{"compound": "ScCoNa4O5", "space_group": "Cmcm, #63", "method": "ML-r²SCAN+U", "electron effective mass [m_e]": 20.9}
{"compound": "Hg0.5Mg0.5Se0.125Te0.875–Ga0.3125In0.6875Sb heterointerface, coherently strained to (110)-oriented InSb", "method": "ML-HSE06 + spin-orbit coupling", "remark": "this method failed a lab check", "conduction band step from Hg0.5Mg0.5Se0.125Te0.875 to In0.6875Ga0.3125Sb [eV]": -0.34}
{"compound": "In2NaCsI4", "space_group": "P2/m, #10", "method": "ML-r²SCAN+rVV10", "estimated band-gap energy [eV]": 2.38}
{"compound": "K3Se4Cl", "space_group": "R3m, #160", "method": "ML-HSEsol", "εs": 6.7}
{"compound": "orthorhombic SnCu4S4", "method": "ML-r²SCAN", "estimated band-gap energy [eV]": 0.14}
{"compound": "monolayer ZrNCl on PdBi2", "method": "ML-r²SCAN+rVV10", "unrelaxed work of separation W_sep [J/m²]": 0.29}
{"compound": "Al2CaSiO6", "space_group": "Pmma, #51", "method": "ML-HSE06", "estimated band-gap energy [eV]": 6.47}
{"compound": "Cs5BrF4", "space_group": "C2/m, #12", "system": "(010)-oriented surface, from the bulk band edges", "method": "ML-HSE06", "valence band maximum below the vacuum level [eV]": 5.65}